Rough figures, taken from calculations and perturbed at random

- 4H-SiC, nearest-neighbour pair of Cl substituting for C and substitutional Ga on the Si site: approximate HSE06 binding energy (positive if they attract) (Cl_C(+2) + Ga_Si(-1) → Cl_C–Ga_Si(+1)) 2.05 eV
- monoclinic HfO2 (P21/c), Lu atom occupying a Hf site paired with a Sn_Hf substitution: approximate HSE06 complex binding energy for total charge -3 -0.54 eV